Surrogate-model predictions

Calculations on Pt_i diffusion in zinc-blende ZnS (+2 charge state) with ML-predicted r2SCAN yield a migration barrier of 0.92 eV. With surrogate HSE06, we obtain for C migration by the interstitial mechanism in Si2N2O [Cmc21] (orthorhombic, charge -2) a migration barrier of 1.95 eV. Calculations on I_i diffusion in hexagonal boron nitride (+3 charge state) with ML-r2SCAN yield a migration barrier of 0.65 eV. With ML-estimated r2SCAN, we obtain for vacancy-assisted diffusion of substitutional Zn on Si sites in fluorite-type cobalt disilicide a migration barrier of 1.83 eV. Calculations on vacancy-assisted diffusion of substitutional Cd on B sites in zinc-blende boron arsenide (+2 charge state) with ML-predicted r2SCAN yield a migration barrier of 3.37 eV. With estimated HSE06, we obtain for vacancy-assisted diffusion of substitutional P on O sites in α-quartz silicon dioxide (neutral) a migration barrier of 4.42 eV. With ML-estimated r2SCAN, we obtain for Ag migration by the interstitial mechanism in SnO [P4/nmm] (tetragonal, charge +2) a migration barrier of 0.54 eV. Calculations on vacancy-assisted diffusion of substitutional In on Si sites in 3C-silicon carbide (-1 charge state) with ML-predicted r2SCAN yield a migration barrier of 4.85 eV.